Machine-learning estimates, not calculations

At the surrogate r2SCAN level, vacancy-mediated Nb diffusion on the Si sublattice in 4H-carborundum (singly negative) shows a migration barrier of 4.27 eV.